The ML-estimated formation enthalpy per atom of NbCu₀.₃₈₈₄Os₀.₆₀₇₆ is close to -0.18 eV per atom.
The ML-estimated formation enthalpy per atom of Au₃Ti is close to -0.33 eV per atom.
The ML-estimated formation enthalpy per atom of Sn3BrCl3O is close to -1.21 eV per atom.
The ML-estimated formation enthalpy per atom of Sn2Mg5 is close to -0.19 eV per atom.
The ML-estimated formation enthalpy per atom of hexagonal Ti₂Zr (P6₃/mmc) is close to -0.02 eV per atom.
The ML-estimated formation enthalpy per atom of Zr3P4 is close to -1.14 eV per atom.
The ML-estimated formation enthalpy per atom of Rb₃YO₆H₆ is close to -1.81 eV per atom.
The ML-estimated formation enthalpy per atom of Fe₁₇Te₁₈ is close to -0.14 eV per atom.